Learned estimates of DFT results for real and hypothetical materials

ML-r2SCAN run on monoclinic La3Ni4Sn4 (C2/m) finished: cohesive energy = 4.54 eV/atom
ML-r2SCAN+rVV10 run on trigonal TiAl2Ni12Sb4As2 (P3m1) finished: cohesive energy = 4.58 eV/atom
ML-r2SCAN run on monoclinic MnSc3P4 (Pm) finished: cohesive energy = 4.98 eV/atom
ML-r2SCAN+rVV10 run on C12H10Hg (R-3) finished: cohesive energy = 4.98 eV/atom
ML-r2SCAN+rVV10 run on rhombohedral Rb4SnBr6 (R-3c) finished: cohesive energy = 3.09 eV/atom
ML-r2SCAN run on rhombohedral Cu3Co3Te8 (R-3m) finished: cohesive energy = 3.27 eV/atom
ML-r2SCAN run on Sc7C2TaN10 (P2/m) finished: cohesive energy = 6.64 eV/atom
ML-r2SCAN run on CaLa3Mg2Sn6Rh12 (P1) finished: cohesive energy = 4.92 eV/atom
ML-r2SCAN run on orthorhombic CsInAl2As2 (Pnma) finished: cohesive energy = 3.19 eV/atom
ML-r2SCAN run on tetragonal VMoSn2 (P4/nmm) finished: cohesive energy = 4.16 eV/atom
ML-r2SCAN run on tetragonal Ba2Sc7Ag6Bi3Se20 (I-4) finished: cohesive energy = 4.05 eV/atom
ML-r2SCAN run on monoclinic Ag2MoO2F4 (P2_1/c) finished: cohesive energy = 4.17 eV/atom
ML-r2SCAN run on tetragonal Ti2CeS6 (P4_2/mnm) finished: cohesive energy = 5.11 eV/atom
ML-r2SCAN run on tetragonal Au6Ag (P4/mmm) finished: cohesive energy = 3.33 eV/atom
ML-r2SCAN run on tetragonal NiZnAl (I4mm) finished: cohesive energy = 3.55 eV/atom
ML-r2SCAN run on triclinic Sr3SnNp8O24 (P-1) finished: cohesive energy = 6.45 eV/atom
ML-r2SCAN run on rhombohedral Ba12MgSn7 (R-3) finished: cohesive energy = 3.11 eV/atom
ML-r2SCAN run on orthorhombic YPdAg2 (Pmmn) finished: cohesive energy = 4.00 eV/atom
ML-r2SCAN run on trigonal ScSiO3 (P-31m) finished: cohesive energy = 6.65 eV/atom
ML-r2SCAN run on tetragonal Ba3Ca9Te4O24 (P4mm) finished: cohesive energy = 5.07 eV/atom
ML-r2SCAN run on rhombohedral Sr6PtAgGe2 (R3) finished: cohesive energy = 3.22 eV/atom
ML-r2SCAN+rVV10 run on orthorhombic PbSnO4 (Cmm2) finished: cohesive energy = 4.47 eV/atom
ML-r2SCAN run on Hf2Nb9Mo (P4/mmm) finished: cohesive energy = 6.34 eV/atom
ML-r2SCAN run on tetragonal Ca2MgMn3Ga4 (P-4m2) finished: cohesive energy = 3.02 eV/atom